Surrogate-model predictions

Task: estimate the ML-predicted r2SCAN result for O_C bound to a nearest-neighbour C vacancy in the -2 charge state in SiC (F-43m) (3C).
Answer: kinetic barrier to long-range diffusion 4.11 eV

Q: What does ML-estimated HSE06 give for In interstitial [+3] in wurtzite ZnO?
A: The hopping barrier for long-range diffusion is 1.17 eV.

Q: What does surrogate HSE06 give for the Be_Ca-Ni_i complex in fluorite CaF2?
A: The binding energy at E_F = mid-gap is 1.04 eV.

Q: What does ML-predicted HSE06 give for Nb occupying one Sn site next to a single C atom replacing O in rutile SnO2 (P42/mnm) (remark: shallow levels aren't counted)?
A: The ε(+3/0) − E_V is 2.16 eV.

Task: estimate the estimated HSE06 result for Mg on Ga's site next to Re on Ga's site in zinc-blende GaAs (F-43m) (remark: shallow levels aren't counted).
Answer: 0/-1 level, VBM-referenced 0.91 eV

Task: estimate the ML-estimated HSE06 result for a complex of an empty O lattice site and substitutional Mn on the Hf site at nearest-neighbour separation in monoclinic HfO2 (P21/c).
Answer: binding energy when E_F lies at the host's own trapped hole's level -0.42 eV

Task: estimate the ML-HSE06 result for the nearest-neighbour configuration of substitutional Ge on the B site and the Al_B substitutional defect in hexagonal BN.
Answer: association energy for Al_B(0) + Ge_B(-1) → Al_B–Ge_B(-1) 0.54 eV

Q: What does ML-predicted HSE06 give for substitutional Se on the Si site with a single Co interstitial as its nearest neighbour in Si-I (remark: shallow levels aren't counted)?
A: The transition level above valence band (+1/0) is 1.02 eV.

Q: What does ML-estimated HSE06 give for Ag on Mo's site next to Mg on Mo's site in bulk 2H-MoS2 (remark: shallow levels aren't counted)?
A: The transition level for -2/-3 relative to the VBM is 1.08 eV.

Task: estimate the ML-estimated HSE06 result for the V_Ga-Co_i complex in zinc-blende GaP (F-43m).
Answer: binding energy of the neutral pair 2.69 eV

Task: estimate the estimated HSE06 result for Mn at a site normally held by Ga immediately neighbouring Hf substituting for Ga in wurtzite GaN (remark: shallow levels aren't counted).
Answer: (+2/+1) level measured from the valence band maximum 0.41 eV

Task: estimate the ML-estimated HSE06 result for the Nb_Zr-S_O complex in monoclinic ZrO2 (P21/c).
Answer: binding energy of the complex formed via Nb_Zr(-1) + S_O(-1) → Nb_Zr–S_O(-2) 0.45 eV

Q: What does ML-estimated HSE06 give for Al on Ga's site next to Mo on Ga's site in β-Ga2O3 (remark: shallow levels aren't counted)?
A: The transition level above valence band (+3/+2) is 1.32 eV.

Task: estimate the ML-HSE06 result for the first-neighbour pair formed by Ba substituting for La and Mg on the La sublattice in hexagonal La2O3 (P-3m1) (remark: shallow levels aren't counted).
Answer: transition level above valence band (0/-2) 1.08 eV

Q: What does ML-predicted HSE06 give for a P_Si substitution paired with a K_i interstitial in ZrSiO4 (I41/amd) (remark: shallow levels aren't counted)?
A: The (0/-2) level measured from the valence band maximum is 5.73 eV.

Q: What does surrogate HSE06 give for interstitial Co atoms carrying total charge 0 in Cu2O (cuprite)?
A: The diffusion barrier is 0.47 eV.